{"compound": "Sr2Ga", "space_group": "Cmcm", "method": "ML-r2SCAN+D4", "bulk modulus [GPa]": 19.9}
{"compound": "OsW17S36", "space_group": "Amm2", "method": "ML-r2SCAN+D4", "bulk modulus [GPa]": 55}
{"compound": "Y8Ge3AsS4", "space_group": "R-3m", "method": "ML-DFT-r2SCAN", "bulk modulus [GPa]": 79}
{"compound": "PaSi2", "space_group": "P6/mmm", "method": "ML-DFT-r2SCAN", "bulk modulus [GPa]": 130}
{"compound": "Zn3GaCo3Ir", "space_group": "P-6m2", "method": "ML-DFT-r2SCAN", "bulk modulus [GPa]": 157}
{"compound": "Sr10As2Se7", "space_group": "P-1", "method": "ML-DFT-r2SCAN", "bulk modulus [GPa]": 39.7}
{"compound": "ordered TiIn0.8Ga0.2", "space_group": "P4/m", "method": "ML-DFT-PBEsol", "bulk modulus [GPa]": 110}
{"compound": "Ir5VGa6", "space_group": "Immm", "method": "ML-DFT-r2SCAN", "bulk modulus [GPa]": 221}